Estimated by a model fitted to DFT

ML-HSE06 hybrid DFT gives a bismuth–cobalt defect pair (Bi_{Si}–Co_{i}) in 4H-carborundum an E_b for E_F at the VBM (isolated defects minus complex) of -1.03 eV.
ML-predicted HSE06 hybrid DFT predicts that a barium–strontium defect pair (BaHf–SrHf) in m-hafnium(IV) oxide has an E_b for (Ba_{Hf}-Sr_{Hf})′′′′ formed from Ba_{Hf}′′ + Sr_{Hf}′′ (isolated defects minus complex) of -0.38 eV.